Approximate values from a learned model for materials that may not exist (not first-principles results)

* Ca5Si3–ZnO(10-10) interface: ML-DFT (r2SCAN) interface energy -2.16 J/m²
* Y2In–Si(100) interface, with interfacial Sb: ML-DFT (r2SCAN) interface energy -0.55 J/m²
* ScCo on 4H-SiC(0001): ML-DFT (r2SCAN) interface energy 1.52 J/m²
* BaSi–InAlP2(001) interface: ML-DFT (r2SCAN) interface energy -0.56 J/m²
* LaPt5–β-Ga2O3(001) interface: ML-DFT (r2SCAN) interface energy 0.68 J/m²
* CoAl–ZnS(001) interface: ML-DFT (r2SCAN) interface energy 1.11 J/m²
* Zn–diamond(111) interface: ML-DFT (r2SCAN) interface energy 3.29 J/m²
* Pd2B–InGaP2(001) interface: ML-DFT (r2SCAN) interface energy 0.47 J/m²
* ScIr2 on ZnTe(001): ML-DFT (r2SCAN) interface energy 0.51 J/m²
* Pd–AlAs(110) interface: ML-DFT (r2SCAN) interface energy -1.74 J/m²
* ZrNi–BAs(001) interface: ML-DFT (r2SCAN) interface energy 0.12 J/m²
* Pd3B–Cd2SeTe(001) interface: ML-DFT (r2SCAN) interface energy 0.62 J/m²
* PdCu3–AlN(10-10) interface: ML-DFT (r2SCAN) interface energy 2.22 J/m²
* Nb4N5–Cd2SeTe(110) interface: ML-DFT (r2SCAN) interface energy 1.42 J/m²
* ScNiGa2–CdSe(0001) interface: ML-DFT (r2SCAN) interface energy -0.38 J/m²
* CoSn2–H-terminated diamond(100) interface: ML-DFT (r2SCAN) interface energy 0.61 J/m²